{"compound": "PbLaCrSnO6", "space_group": "Pc", "method": "ML-r²SCAN+U", "estimated least direct gap slope with log volume [eV]": -0.79}
{"compound": "Cs2BeMoO4", "space_group": "F-43m, cubic", "method": "ML-r²SCAN", "estimated least direct gap slope with log volume [eV]": 0.26}
{"compound": "Y6Mn3Cu2SnO15", "space_group": "P1, triclinic", "method": "ML-r²SCAN+U", "estimated least direct gap slope with log volume [eV]": -0.22}
{"compound": "RbAlTe2", "space_group": "C2/c, monoclinic", "method": "ML-r²SCAN+rVV10", "estimated least direct gap slope with log volume [eV]": 0.53}
{"compound": "CuSiO3", "space_group": "Cc, monoclinic", "method": "ML-r²SCAN", "estimated least direct gap slope with log volume [eV]": -0.06}
{"compound": "LuAlS3", "space_group": "I4/mcm, tetragonal", "method": "ML-r²SCAN", "estimated least direct gap slope with log volume [eV]": 1.40}
{"compound": "Ca2ZnHfSe5", "space_group": "Cmc21, orthorhombic", "method": "ML-r²SCAN+rVV10", "estimated least direct gap slope with log volume [eV]": 2.72}
{"compound": "Sc3CoO6", "space_group": "R-3", "method": "ML-r²SCAN", "estimated least direct gap slope with log volume [eV]": -2.02}
{"compound": "ordered Zn0.75Cd0.25Ag2PtSe2S2", "space_group": "Fmm2, orthorhombic", "method": "ML-r²SCAN+rVV10", "estimated least direct gap slope with log volume [eV]": -0.82}
{"compound": "Be2LaSbTe5", "space_group": "Pnma, orthorhombic", "method": "ML-r²SCAN+rVV10", "estimated least direct gap slope with log volume [eV]": 1.21}
{"compound": "Al3ReO8", "space_group": "Cmmm, orthorhombic", "method": "ML-r²SCAN", "estimated least direct gap slope with log volume [eV]": -0.30}
{"compound": "Ca4Er3Si3AgS15", "space_group": "P-1, triclinic", "method": "ML-r²SCAN", "remark": "4f levels left out", "estimated least direct gap slope with log volume [eV]": 1.77}